Rough figures, taken from calculations and perturbed at random

With approximate r2SCAN, we obtain for germanium diffusing interstitially in bulk 2H-WS2 (q=+2) (remark: r2SCAN's barrier changed by -0.18 eV from the smaller supercell to the larger, so it may not be converged in the cell's size) a migration barrier in the (0 0 1) plane of 1.32 eV.
With approximate HSE06, we obtain for lithium diffusing interstitially in bixbyite Y2O3 (q=+1) a migration barrier in all three dimensions of 0.75 eV.
With approximate HSE06, we obtain for vacancy-mediated chlorine diffusion on the oxygen sublattice in zircon-type HfSiO4 (q=+1) (remark: At the highest saddle the closed shell isn't the lowest electronic state) a migration barrier in all three dimensions of 4.71 eV.
With approximate HSE06, we obtain for indium replacing cadmium adjacent to sodium replacing cadmium in CdTe a binding energy of the complex (energy cost of separating the pair) for p-type limit, EF = Ev of 0.42 eV.
With approximate HSE06, we obtain for beryllium replacing gallium adjacent to fluorine replacing oxygen in beta-Ga2O3 a donor level (0/+) above Ev of 0.45 eV.
With approximate HSE06, we obtain for germanium replacing aluminum adjacent to an aluminum vacancy defect in α-Al2O3 (remark: Ge_Al–v_Al can rearrange into a lower defect) an acceptor level (−/0) above Ev of 1.12 eV.
Calculations on a vacancy of As next to interstitial H in zinc-blende GaAs (space group F-43m) with approximate HSE06 (remark: v_As–H_i can rearrange into a lower defect) yield a transition level (0/2+) above Ev of 0.82 eV.
With approximate HSE06, we obtain for yttrium replacing aluminum adjacent to yttrium replacing aluminum in AlN a binding energy of the complex (energy cost of separating the pair) for EF = Ev + Eg/2 of 0.07 eV.
Calculations on chlorine diffusing interstitially in rutile TiO2 (q=+1) with approximate HSE06 yield a migration barrier height along [0 0 1] of 0.95 eV.
Calculations on a substitutional arsenic dopant adjacent to a single vacancy in Ge with approximate HSE06 yield a binding energy of the complex (energy cost of separating the pair) for EF = Ev + Eg/2 of 0.82 eV.
With approximate HSE06, we obtain for Be on B's site next to a vacancy of B in cubic BAs (space group F-43m) a binding energy of the complex (energy cost of separating the pair) for Be_B^- + v_B^- ⇌ (Be_B-v_B)^2- of -0.5 eV.
Calculations on a phosphorus vacancy defect adjacent to a hydrogen interstitial defect in GaP with approximate HSE06 (remark: v_P–H_i can rearrange into a lower defect) yield an acceptor level (−/0) above Ev of 2.13 eV.
Calculations on nitrogen replacing oxygen adjacent to a zinc vacancy defect in ZnGaInO4 (space group P2/m, #10) (ordered alloy) with approximate HSE06 (remark: the host may rearrange around N_O–v_Zn(+5); N_O–v_Zn(+5) may not be converged; N_O–v_Zn can rearrange into a lower defect; N_O(+4) may not be converged; the host may rearrange around v_Zn(+1); a lower state of v_Zn(+1) may be missing) yield a binding energy of the complex (energy cost of separating the pair) for N_O^4+ + v_Zn^+ ⇌ (N_O-v_Zn)^5+ of 3.8 eV.
Calculations on palladium diffusing interstitially in ZnO (q=0) with approximate r2SCAN yield a migration barrier in all three dimensions of 1.03 eV.
With approximate HSE06, we obtain for titanium replacing molybdenum adjacent to a molybdenum vacancy defect in molybdenite (MoS2) (space group P6_3/mmc, #194) (remark: Ti_Mo–v_Mo(-3) may not be converged) a triple acceptor level (3−/2−) above Ev of 1.12 eV.
With approximate HSE06, we obtain for germanium replacing lanthanum adjacent to germanium replacing lanthanum in hexagonal La2O3 a binding energy of the complex (energy cost of separating the pair) for EF = Ev + Eg/2 of 0.03 eV.
Calculations on lanthanum replacing zirconium adjacent to yttrium replacing zirconium in ordered Hf0.5Zr0.5O2 (space group Pc, #7) (ordered alloy) with approximate HSE06 yield a binding energy of the complex (energy cost of separating the pair) for n-type limit, EF = Ec of -0.06 eV.
Calculations on zinc replacing gallium adjacent to a gallium vacancy defect in GaSb with approximate HSE06 yield a binding energy of the complex (energy cost of separating the pair) for n-type limit, EF = Ec of -0.88 eV.
Calculations on zinc replacing indium adjacent to an indium vacancy defect in bixbyite In2O3 (space group Ia-3, #206) with approximate HSE06 (remark: the host may rearrange around Zn_In–v_In(+1); the host may rearrange around Zn_In–v_In(0)) yield a donor level (0/+) above Ev of 1.19 eV.
With approximate HSE06, we obtain for scandium replacing hafnium adjacent to tantalum replacing hafnium in HfO2 (space group Pca2_1, #29) a double acceptor level (2−/−) below Ec of 0.81 eV.
With approximate HSE06, we obtain for a vacancy of O next to a vacancy of O in cubic Sc2O3 (space group Ia-3) a triple donor level (2+/3+) above Ev of 2.68 eV.
With approximate HSE06, we obtain for titanium replacing silicon adjacent to a nitrogen vacancy defect in beta-Si3N4 (space group P6_3/m, #176) a binding energy of the complex (energy cost of separating the pair) for Ti_Si^0 + v_N^+ ⇌ (Ti_Si-v_N)^+ of 0.93 eV.
With approximate r2SCAN, we obtain for Cd migration by the vacancy mechanism in BeO (space group P63mc) (wurtzite, on Be's site, paired with a vacancy of Be, charge -2) a migration barrier in the (0 0 1) plane of 1.86 eV.
Calculations on vacancy-mediated phosphorus diffusion on the silicon sublattice in orthorhombic NiSi with approximate r2SCAN yield a migration barrier at least along [0 1 0] of 1.52 eV.